These calculated values have been blurred a little, so none is exact

1. β-Ga2O3, one Ge atom in place of a host Ga atom directly beside a vacancy left by a missing O atom: approximate HSE06 binding energy (positive if they attract) (between neutral defects) 0.89 eV
2. wurtzite AlN (P63mc), Zn_Al-V_N pair: approximate HSE06 ε(+2/+1) referenced to the valence band edge 1.31 eV
3. monoclinic ZrO2 (P21/c), Sr substituting for Zr in the first coordination shell of a single Al atom replacing Zr: approximate HSE06 binding energy (positive if they attract) (Fermi level at mid-gap) 0.47 eV
4. Mo (Im-3m), Ru on the Mo site paired with a Mo vacancy, bcc: approximate r2SCAN migration barrier (in all three dimensions) 2.13 eV
5. wurtzite GaN, Sn in place of one Ga atom beside Li substituting for Ga: approximate HSE06 binding energy of the pair in charge state -1 1.03 eV
6. zinc-blende GaAs, complex of substitutional N on the As site and substitutional As on the Ga site at nearest-neighbour separation: approximate HSE06 binding energy for E_F pinned at the conduction band's bottom 1.31 eV
7. 4H-SiC, F atom occupying a C lattice site adjacent to a vanadium atom occupying a Si lattice site: approximate HSE06 (remark: F_C–vanadium_Si(+4) may not be converged) (3+/4+) transition level above the valence band 0.23 eV
8. monoclinic HfO2, yttrium replacing a hafnium atom beside substitutional scandium on the hafnium sublattice: approximate HSE06 energy lowering upon pairing, Sc_Hf(-1) + Y_Hf(-1) → Sc_Hf–Y_Hf(-2) -0.13 eV